| compound | space group | case | theory | formation energy [eV] |
|---|---|---|---|---|
| ordered Na1.5Li0.5CeS3 | C2/m | neutral S vacancy, sulfur-rich environment | ML-r2SCAN+rVV10 | 2.9 |
| MgNi2Bi4 | Cmcm | neutral Mg vacancy, magnesium-rich environment | ML-r2SCAN+rVV10 | 1.2 |
| zirconium(IV) oxide | Pca2_1 | neutral Zr vacancy, zirconium-rich environment | ML-r2SCAN | 15.5 |
| LiYSi | P4/nmm | neutral Y vacancy, yttrium-rich environment | ML-r2SCAN | 4.0 |
| CaIn2Ga4 | Cmcm | neutral In vacancy, indium-rich environment | ML-r2SCAN | 0.6 |
| CaAlBiI | R-3m | neutral I vacancy, I-rich | ML-r2SCAN+rVV10 | 3.3 |
| Sn4Si3 | C2/m | neutral Si vacancy, Si-rich | ML-r2SCAN | 1.9 |
| Pd7SbP2 | I4/mmm | neutral Sb vacancy, antimony-rich environment | ML-r2SCAN | 1.5 |
| TiGeO4 | I4_1/amd | neutral O vacancy, oxygen-rich environment | ML-r2SCAN+rVV10 | 3.3 |
| PdV2Fe6 | Cm | neutral Fe vacancy, iron-rich environment | ML-r2SCAN+rVV10 | 1.9 |
| Rb2CaP4O12 | I-4 | neutral O vacancy, oxygen-rich environment | ML-r2SCAN | 4.0 |
| Ni5CuZn6 | Cmmm | neutral Cu vacancy, copper-rich environment | ML-r2SCANh | 0.9 |
| Al5As5O14 | C2/m | neutral O vacancy, O-rich | ML-r2SCAN+U | 4.4 |
| AgTa3In4Te8 | P1 | neutral Ag vacancy, silver-rich environment | ML-r2SCAN+rVV10 | 0.2 |
| platinum(IV) selenide | P-3m1 | neutral Se vacancy, selenium-rich environment | ML-r2SCAN+rVV10 | 2.1 |
| Y11Rh4Ga9 | Cmmm | neutral Y vacancy, Y-rich | ML-r2SCAN | 2.0 |
| RbMg4(BO3)3 | P2/c | neutral O vacancy, O-rich | ML-r2SCAN | 6.4 |
| LaSbP2 | Cm | neutral La vacancy, La-rich | ML-r2SCAN | 5.9 |
| ordered CsMg0.5Zn0.5P | Ibam | neutral P vacancy, phosphorus-rich environment | ML-r2SCAN+rVV10 | 3.3 |
| RaZnO2 | P3_121 | neutral Zn vacancy, zinc-rich environment | ML-r2SCAN | 5.2 |
| Sn3AuHg2 | Cmmm | neutral Au vacancy, gold-rich environment | ML-r2SCAN | 0.7 |
| UAu2Al2 | I-4m2 | neutral Au vacancy, Au-rich | ML-r2SCAN | 2.1 |
| As3PCl12O4 | P1 | neutral O vacancy, O-rich | ML-r2SCAN+rVV10 | 2.0 |
| SrAl2Ge2 | P-3m1 | neutral Al vacancy, aluminum-rich environment | ML-r2SCAN | 2.2 |